Approximate values from a learned model for possibly hypothetical materials (not calculations)

Formula, Symmetry, Method, Result
FrCdAuS₂, No. 67, ML-DFT (r2SCAN), electronic permittivity by r2SCAN 4.82
NiWSiO₆, No. 9, ML-r²SCAN+U and HSE06, electronic permittivity 4.36
CaLaVMoO₆, No. 4, ML-DFT (r2SCAN), electronic permittivity 7.44
Rb₄B₉Se₉, No. 20, ML-DFT (r2SCAN), electronic permittivity by r2SCAN 3.67
Li4Ta4Co4NiGe5, I-4, ML-DFT (r2SCAN), electronic permittivity by r2SCAN 19.2
K₂PoTeO₆, No. 225, ML-DFT (r2SCAN), electronic permittivity 4.88
AlPSe₄, No. 15, ML-r²SCAN and r²SCAN+rVV10, electronic permittivity 4.98
RaGa2As2O7, R32, ML-r²SCANh, electronic permittivity 2.96